Neural-network predictions for known or invented materials (not calculations).

Calculations on Ti2IrSi2 (C2/m) with ML-r2SCAN yield a formation energy of -0.90 eV/atom.
With ML-r²SCAN+rVV10, we obtain for amorphous Si$_{0.55}$O$_{0.37}$N$_{0.08}$ (2.371 g/cc) (remark: a learned potential made the glass) a formation energy of -1.38 eV/atom.
With ML-r²SCAN+rVV10, we obtain for the Ac$_{3}$Ag$_{3}$As$_{2}$P$_{4}$(103) surface (I4/mmm) a work function of 3.78 eV.
With ML-r2SCAN, we obtain for NaIn4P2 (R-3m) a shear modulus of 16.0 GPa.